Estimated by a model fitted to DFT

compound, theory, remark, work of separation [J/m2]
hexagonal Ru(0001)/hexagonal PbI₂(0001) [4H polytype], ML-r2SCAN+rVV10, this method failed a lab check: work of separation, 0.57
Ba(110) on a MoO₂(100) substrate, ML-r2SCAN+rVV10, "this method has passed no lab check, and failed one on pairs that react", 1.9
Sb(0001) on a NbB(010) substrate, ML-r2SCAN+rVV10, "this method has passed no lab check, and failed one on pairs that react", 2.14
cubic NiAl(110)/Chevrel-phase Mo₃Te₄(01-12), ML-r2SCAN+rVV10, -, 1.03
tetragonal BaO₂(001)/rhombohedral BiI₃(0001), ML-r2SCAN+rVV10, -, 0.3
tetragonal NbAs(001)/CaCu5-type YCo₅(0001), ML-r2SCAN+rVV10, -, 4.03
Au(001) on a Mo-terminated Mo₃Si(001) substrate, ML-r2SCAN+rVV10, "this method has passed no lab check, and failed one on pairs that react", 3.23
tetragonal CuAl₂(101)/orthorhombic BeSiN₂(010), ML-r2SCAN+rVV10, this method failed a lab check: work of separation, 2.17
tetragonal Ca₄As₂O(101)/tetragonal MgF₂(101), ML-r2SCAN+rVV10, -, 0.95
cubic ZrRh₃(110)/rhombohedral NaInSe₂(10-14), ML-r2SCAN+rVV10, this method failed a lab check: work of separation, 1.97
P-62m TaN(10-10) on Pm-3m YPd3(111), ML-r2SCAN+rVV10, -, 4.11
Cmcm ScSi(010) on Pm-3m Fe4N(100), ML-r2SCAN+rVV10, -, 3.65
fcc Cu(111)/fcc Ac(100), ML-r2SCAN+rVV10, -, 2.42
Pbcn FeAl3Si2(001) on P63/mmc Tm(0001), ML-r2SCAN+rVV10, -, 3.28
orthorhombic Cu₂GeTe₃(010)/cubic PbS(100), ML-r2SCAN+rVV10, this method failed a lab check: work of separation, 0.41
tetragonal Mo₂B(001)/defect chalcopyrite ZnIn₂Te₄(100), ML-r2SCAN+rVV10, this method failed a lab check: work of separation, 2.06
Pb(001) on a NaCl(001) substrate, ML-r2SCAN+rVV10, this method failed a lab check: a work of adhesion's change between two substrates, 0.23
rhombohedral KTbS₂(10-14)/tetragonal ZnGeAs₂(110), ML-r2SCAN+rVV10, -, 0.45
orthorhombic YGe(001)/orthorhombic PdSi(101), ML-r2SCAN+rVV10, -, 1.99
tetragonal Ta₃B₂(100)/cubic Ni₃Ge(110), ML-r2SCAN+rVV10, -, 5.91
antifluorite Mg₂Si(111)/trigonal Pr₂O₃(01-11), ML-r2SCAN+rVV10, -, 1.04
cubic RuAl(110)/cubic Ca₃BiN(110), ML-r2SCAN+rVV10, this method failed a lab check: work of separation, 1.22
orthorhombic P(010)/monoclinic Y₂GeO₅(20-1), ML-r2SCAN+rVV10, -, 0.36
Al(111) on OsO2(110) (rutile structure), ML-r2SCAN+rVV10, "this method has passed no lab check, and failed one on pairs that react", 2.81